Approximate values: calculated results with some random noise added.

Checked the approximate r2SCAN ΔE_seg (Si₀.₇₅Ge₀.₂₅ bulk → interface) for Al substituting for Ge or Si at the Si₀.₇₅Ge₀.₂₅/Si(110) heterointerface (2D concentration of 1.19×10¹⁴ atoms per cm²) (remark: the alloy is an ordered stand-in) and got about 0.04 eV.
The approximate r2SCAN number for the segregation energy relative to bulk silicon of N in place of Ge or Si at the interface of Ge on Si(110) (1.59×10¹⁴ per cm²) (remark: another sort of site lies lower) is about -0.18 eV.
Evaluating the segregation energy relative to bulk silicon for S substituting for Ge or Si at the Si₀.₅Ge₀.₅/Si(111) heterointerface (2D concentration of 0.65×10¹⁴ atoms per cm²) (remark: the alloy is an ordered stand-in) with approximate r2SCAN gives about 0.0 eV.
Question: For Na as an interstitial at the interface of Ge on Si(110) (0.8×10¹⁴ per cm²), what is the segregation energy relative to bulk germanium in approximate r2SCAN? Answer: about 0.1 eV.
What does approximate HSE06 give for the ΔE_seg (Si₀.₅Ge₀.₅ bulk → interface) of O as an interstitial at the interface of Si0.5Ge0.5 on Ge(001) (1.55×10¹⁴ per cm²) (remark: the alloy is an ordered stand-in)? about 0.05 eV.
